Estimates from a network trained on simulations for materials that may not exist (not calculations)

With ML-r2SCAN, we obtain for Ga₃FePd₄Ba₂ (P4̄m2) a width of hyperbolic range of 0.000 eV.

Calculations on Sn₆PtBa₂ (P3̄m1) with ML-r2SCAN yield a width of hyperbolic range of 0.000 eV.

Calculations on Ir₂CaP₂ (I4/mmm) with ML-r2SCAN yield a width of hyperbolic range of 0.000 eV.

Calculations on GaAl₃Pd₄La₂ (P4̄m2) with ML-r2SCAN yield a width of hyperbolic range of 0.000 eV.

Calculations on AuVTiMo (P4mm) with ML-r2SCAN yield a width of hyperbolic range of 0.000 eV.

Calculations on LaIrPd2Al4 (R-3m) with ML-r2SCAN yield a width of hyperbolic range of 0.000 eV.

With ML-r2SCAN, we obtain for Rh₆Fe₄Ga₃Mg₅ (C2/m) a width of hyperbolic range of 0.000 eV.

Calculations on Sc2TiNi3 (P4/mmm) with ML-r2SCAN yield a width of hyperbolic range of 0.000 eV.

Calculations on AgCa₄N (Cmcm) with ML-r2SCAN+rVV10 yield a width of hyperbolic range of 0.000 eV.

With ML-r2SCAN, we obtain for Co₂Au₃Sr (C2/m) a width of hyperbolic range of 0.000 eV.

Calculations on Ca4Hf2Cu2Ge3Rh (Pm) with ML-r2SCAN yield a width of hyperbolic range of 0.005 eV.

With ML-r2SCAN, we obtain for Al₄Ba₂PdCa (R3̄m) a width of hyperbolic range of 0.000 eV.

Calculations on MnW₃B₄ (Pmm2) with ML-r2SCAN yield a width of hyperbolic range of 0.000 eV.

Calculations on Sc₄Pd₂IrLa (R3̄m) with ML-r2SCAN yield a width of hyperbolic range of 0.000 eV.

With ML-r2SCAN, we obtain for Hg₂Ni₂TbC (I4/mmm) a width of hyperbolic range of 0.000 eV.

Calculations on ZnNiCa (P3̄1m) with ML-r2SCAN yield a width of hyperbolic range of 0.000 eV.